# Predictions of a model fitted to DFT for known or invented materials (not calculations)

Calculations on O migration by the vacancy mechanism in RhVO4 (Cmcm) (charge: -2, path: the easiest) with ML-HSE06 on a learned potential's paths yield an Em of 1.42 eV.
With ML-DFT-r2SCAN, we obtain for the interface between PdSc and a-Al2O3, with 4.5 O/nm² at the interface (remark: a learned potential made the glass) a rigid work of separation of 3.39 J/m2.
Calculations on V_Mg migration in MgBa2O5 (No. 63) (ion charge: 2, path: the easiest) with ML-HSE06 on a learned potential's paths yield an Em of 1.41 eV.
With an ML model of the study of a defect (r2SCAN+rVV10, against HSE06's band edges), we obtain for the hydrogen interstitial (H_i) in CuCoPtS4 (No. 74) (remark: further charges may be stable) an E_f(defect) at EF = (EV + EC)/2 for the most favorable chemical potentials of 1.47 eV.